{"formula": "ThO2 (thorium(IV) oxide)", "sg": "#2", "xc": "ML-DFT (r2SCAN)", "hole polaron mass [m_e]": 6.1}
{"formula": "La3Ti3BiP2O17", "sg": "I-4m2", "xc": "ML-DFT (r2SCAN)", "hole polaron mass [m_e]": 9.0}
{"formula": "Na2HgSe2", "sg": "#36", "xc": "ML-DFT (r2SCAN)", "hole polaron mass [m_e]": 1.54}
{"formula": "BaSrBeCdO4", "sg": "Pnma", "xc": "ML-DFT (r2SCAN)", "hole polaron mass [m_e]": 5.9}
{"formula": "Ca2ZnAs2", "sg": "#36", "xc": "ML-r²SCAN+rVV10 and r²SCAN", "hole polaron mass [m_e]": 0.44}
{"formula": "CrSbTe3", "sg": "#160", "xc": "ML-r²SCAN+rVV10 and r²SCAN", "hole polaron mass [m_e]": 0.48}
{"formula": "Ba2ThSe6", "sg": "P42/nmc", "xc": "ML-r²SCAN+rVV10 and r²SCAN", "hole polaron mass [m_e]": 1.55}
{"formula": "Sc7Al14In7SiSeS43", "sg": "#146", "xc": "ML-DFT (r2SCAN)", "hole polaron mass [m_e]": 4.0}
{"formula": "NaPt2S3", "sg": "#186", "xc": "ML-DFT (r2SCAN)", "hole polaron mass [m_e]": 3.67}
{"formula": "rhombohedral lanthanum tungsten nitride", "xc": "ML-DFT (r2SCAN)", "hole polaron mass [m_e]": 1.40}
{"formula": "Ba7RaS2O6", "sg": "#2", "xc": "ML-r²SCAN+rVV10 and r²SCAN", "hole polaron mass [m_e]": 4.0}
{"formula": "Ba3Nb8CdO24", "sg": "C2/m", "xc": "ML-DFT (r2SCAN)", "hole polaron mass [m_e]": 6.9}
{"formula": "BaSrCu4Ge2Se8", "sg": "C2", "xc": "ML-DFT (r2SCAN)", "hole polaron mass [m_e]": 0.72}
{"formula": "YNbO4 (yttrium orthoniobate)", "sg": "#13", "xc": "ML-DFT (r2SCAN)", "hole polaron mass [m_e]": 4.7}
{"formula": "Cu6TaNbTe8", "sg": "P-4m2", "xc": "ML-r²SCAN+rVV10 and r²SCAN", "hole polaron mass [m_e]": 0.51}
{"formula": "BaBeO2", "sg": "#33", "xc": "ML-DFT (r2SCAN)", "hole polaron mass [m_e]": 8.7}
{"formula": "NAu3O6", "sg": "#148", "xc": "ML-DFT (r2SCAN)", "hole polaron mass [m_e]": 3.11}
{"formula": "Cu2ZnGeSeS3", "sg": "#8", "xc": "ML-DFT (r2SCAN)", "hole polaron mass [m_e]": 0.59}
{"formula": "CaMgO2 (calcium magnesium dioxide)", "sg": "#122", "xc": "ML-DFT (r2SCAN)", "hole polaron mass [m_e]": 8.4}
{"formula": "Li8H2C4SCl2O8", "sg": "#2", "xc": "ML-DFT (r2SCAN)", "hole polaron mass [m_e]": 18.0}
{"formula": "Lu2ScAlS6", "sg": "R3", "xc": "ML-DFT (r2SCAN)", "hole polaron mass [m_e]": 0.98}
{"formula": "Bi2Sb2AsRhO12", "sg": "#12", "xc": "ML-DFT (r2SCAN)", "hole polaron mass [m_e]": 5.3}
{"formula": "AcAgZnP2", "sg": "#2", "xc": "ML-DFT (r2SCAN)", "hole polaron mass [m_e]": 0.41}
{"formula": "AgGa3P2Te2", "sg": "#115", "xc": "ML-r²SCAN+rVV10 and r²SCAN", "hole polaron mass [m_e]": 0.47}
{"formula": "LiZnBe2AlS5", "sg": "#33", "xc": "ML-r²SCAN+rVV10 and r²SCAN", "hole polaron mass [m_e]": 1.53}
{"formula": "Sr3Te2S", "sg": "P-3m1", "xc": "ML-r²SCAN+rVV10 and r²SCAN", "hole polaron mass [m_e]": 0.85}
{"formula": "Sr2BaAs2", "sg": "#72", "xc": "ML-r²SCAN+rVV10 and r²SCAN", "hole polaron mass [m_e]": 0.58}
{"formula": "C38H28N2O8", "sg": "#2", "xc": "ML-DFT (r2SCAN)", "hole polaron mass [m_e]": 7.4}
{"formula": "Y3UO6Cl3", "sg": "#176", "xc": "ML-DFT (r2SCAN)", "hole polaron mass [m_e]": 2.44}
{"formula": "GaAuN2", "sg": "#115", "xc": "ML-DFT (r2SCAN)", "hole polaron mass [m_e]": 0.76}
{"formula": "Ba3Te2S", "sg": "P-3m1", "xc": "ML-r²SCAN+rVV10 and r²SCAN", "hole polaron mass [m_e]": 1.04}
{"formula": "RbHoO2", "sg": "#166", "xc": "ML-DFT (r2SCAN)", "hole polaron mass [m_e]": 5.9}